Properties predicted by machine learning for materials that may not exist.

| Compound | Space group | Theory | Bulk modulus [GPa] |
|---|---|---|---|
| NiAl$_{6}$TiO$_{12}$ | R3c, #161 | ML-r²SCAN | 233 |